Estimated by a model fitted to DFT

Formula  Space group  Case  Method  Binding energy E_b (positive = bound) for B_Ga^0 + Cu_i^2+ -> (B_Ga-Cu_i)^2+ [eV]
wurtzite gallium nitride  P63mc  B–Cu complex (B_Ga–Cu_i)  ML-predicted HSE06  0.99